Au1 I2 La1 [C2/m] by ML-r²SCAN+rVV10 -> estimated band gap 1.46 eV
Ti4Rh3 [I4/mmm] by ML-r²SCAN -> estimated band gap 0.00 eV
B1 H11 K1 Rb3 Zn2 [Imm2] by ML-r²SCAN -> estimated band gap 4.41 eV
Pt2 Zn2 Zr1 [P2₁/m] by ML-r²SCAN -> estimated band gap 0.00 eV